# Output of a DFT surrogate for real and hypothetical materials (not first-principles results)

monoclinic SrLa2F8(13-3) surface in Cm, monoclinic, from the bulk band edges; ML-r2SCAN meta-GGA; E_vac − E_VBM 8.5 eV
C14H18O12Se2Zn in P-1, (021) surface, from the bulk band edges; ML-r2SCAN+rVV10; E_vac − E_VBM 6.2 eV
orthorhombic Mg3BeS4(010) surface in Pmn2_1, orthorhombic, from the bulk band edges; ML-HSE06 hybrid DFT; E_vac − E_VBM 7.1 eV
orthorhombic LiInSnP2S(101) surface in Pca2_1, orthorhombic, from the bulk band edges; ML-HSE06 hybrid DFT; E_vac − E_VBM 5.7 eV
rhombohedral NaBiTeSe(10-14) surface in R-3m, rhombohedral, from the bulk band edges; ML-HSE06 hybrid DFT; E_vac − E_VBM 5.1 eV
rhombohedral SrMg(CO3)2(10-11) surface in R-3m, rhombohedral, from the bulk band edges; ML-HSE06 hybrid DFT; E_vac − E_VBM 6.9 eV
cubic Cu3NbS4(100) surface in P-43m, cubic, from the bulk band edges; ML-r2SCAN meta-GGA; E_vac − E_VBM 4.8 eV
orthorhombic CsKBa5Nb8O26(010) surface in Imm2, orthorhombic, from the bulk band edges; ML-HSE06 hybrid DFT; E_vac − E_VBM 5.7 eV
tetragonal Rb4HfFe2Te7(112) surface in I-4m2, tetragonal, from the bulk band edges; ML-r2SCAN meta-GGA; E_vac − E_VBM 4.2 eV
monoclinic Ca6YTl4Ru3O21(11-1) surface in C2/c, monoclinic, from the bulk band edges; ML-r2SCAN meta-GGA; E_vac − E_VBM 5.3 eV
Fe2ZrSi in Fm-3m, (221) surface, from the bulk band edges; ML-r2SCAN meta-GGA; E_vac − E_VBM 3.7 eV
orthorhombic CaHf2O5(100) surface in Cmcm, orthorhombic, from the bulk band edges; ML-HSE06 hybrid DFT; E_vac − E_VBM 6.7 eV
trigonal Mn3Ti2TcO9(11-20) surface in P3c1, trigonal, from the bulk band edges; ML-r2SCAN meta-GGA; E_vac − E_VBM 5.1 eV
orthorhombic Rb2GeO3(110) surface in Cmc2_1, orthorhombic, from the bulk band edges; ML-HSE06 hybrid DFT; E_vac − E_VBM 4.6 eV
K4FeTe3 in C2/c, (11-1) surface, from the bulk band edges; ML-HSE06 hybrid DFT; E_vac − E_VBM 3.7 eV
cubic Zn16S15(110) surface in I-43m, cubic, from the bulk band edges; ML-r2SCAN meta-GGA; E_vac − E_VBM 6.1 eV
Tl2SnAs2O6 in P-3, (3-2-12) surface, from the bulk band edges; ML-HSE06 hybrid DFT; E_vac − E_VBM 6.2 eV
triclinic IrP4(010) surface in P-1, triclinic, from the bulk band edges; ML-HSE06 hybrid DFT; E_vac − E_VBM 5.6 eV
PbSnO4 in Pbcn, (011) surface, from the bulk band edges; ML-r2SCAN meta-GGA; E_vac − E_VBM 7.8 eV
orthorhombic MgV2S4(110) surface in Pnnm, orthorhombic, from the bulk band edges; ML-r2SCAN+rVV10; E_vac − E_VBM 5.4 eV
Cs2NbCl6 in Fm-3m, (331) surface, from the bulk band edges; ML-r2SCAN+rVV10; E_vac − E_VBM 4.7 eV
(H3O)2GeF6 in C2/c, (010) surface, from the bulk band edges; ML-HSE06 hybrid DFT; E_vac − E_VBM 10.6 eV
orthorhombic ScVO4(112) surface in Cmcm, orthorhombic, from the bulk band edges; ML-r2SCAN meta-GGA; E_vac − E_VBM 8.1 eV
rhombohedral Be2(BO3)F(10-11) surface in R-3c, rhombohedral, from the bulk band edges; ML-HSE06 hybrid DFT; E_vac − E_VBM 10.4 eV
Ag2ZrTe3 in C2/m, (100) surface, from the bulk band edges; ML-HSE06 hybrid DFT; E_vac − E_VBM 5.0 eV
C11H10O2 in P21, (001) surface, from the bulk band edges; ML-HSE06 hybrid DFT; E_vac − E_VBM 5.8 eV
monoclinic Sr3Mg2Si2N6(11-1) surface in C2/c, monoclinic, from the bulk band edges; ML-HSE06 hybrid DFT; E_vac − E_VBM 2.9 eV
trigonal CaMg2N2(10-10) surface in P-3m1, trigonal, from the bulk band edges; ML-HSE06 hybrid DFT; E_vac − E_VBM 3.1 eV
tetragonal Fr3AmF8(110) surface in I4/mmm, tetragonal, from the bulk band edges; ML-HSE06 hybrid DFT; E_vac − E_VBM 7.6 eV
triclinic C12H12CuN2O2S(212) surface in P-1, triclinic, from the bulk band edges; ML-HSE06 hybrid DFT; E_vac − E_VBM 6.0 eV
U(Nb2S6)2 in I41/a, (100) surface, from the bulk band edges; ML-r2SCAN+rVV10; E_vac − E_VBM 5.7 eV
monoclinic YVAs2O9(100) surface in C2/m, monoclinic, from the bulk band edges; ML-HSE06 hybrid DFT; E_vac − E_VBM 9.9 eV